Properties predicted by machine learning for known or invented materials

Within ML-r²SCAN, the (118) surface of Sr2In2Ga2AgPd in I4/mmm is found to have an E_vac − E_F of 3.39 eV.

amorphous molybdenum-aluminum-yttrium-zirconium (47 at.% Mo, 19 at.% Al, 19 at.% Y and 15 at.% Zr) was studied in ML-r²SCAN (remark: a learned potential made the glass), where its formation energy equals 0.08 eV atom⁻¹.

crystalline Nb3Ti on amorphous HfO2 with 2 O/nm² between them was studied in ML-r²SCAN (remark: a learned potential made the glass), where its W_sep (unrelaxed) equals 3.22 J/m^2.

Within ML-r2SCAN+rVV10, amorphous La₂₂.₇Hf₁₀.₅Sr₈.₈O₄₆.₄N₁₁.₆ (remark: a learned potential made the glass) is found to have a formation energy of -3.14 eV atom⁻¹.